- CsUNbO6 in No. 14: ML-DFT-r2SCAN universal elastic anisotropy index 2.18
- Pd2Cu3 in No. 194: ML-DFT-r2SCAN universal elastic anisotropy index 0.87